Within ML-r²SCAN+rVV10, the tetragonal CdSnAs2(110)/tetragonal NaMgAs(001) interface, fit 2 (remark: this method failed a lab check) is found to have a work of separation of 0.38 J m⁻².

An isolated Si solute atom in palladium was studied in ML-r²SCAN, where its ΔH_sol (elemental solute reference) equals -1.83 eV.

Cd(0001) on CaMoO4(112) (scheelite structure) was studied in ML-r²SCAN+rVV10 with HSE06 band edges, where its electron injection barrier equals 0.54 eV.

Within ML-r²SCAN, orthorhombic Y2MoRuO8 (space group #65) is found to have a predicted bandgap energy of 0.40 eV.